A fitted model's guesses for materials that may not exist (not first-principles results):

[ML-r²SCAN+rVV10] amorphous Si71B29 oxynitride with 39% N (remark: a learned potential made the glass): Young's modulus (Y) = 108 GPa
[ML-r²SCAN+rVV10] amorphous Ta85Ba9Nb6 oxide (remark: a learned potential made the glass): Young's modulus (Y) = 83 GPa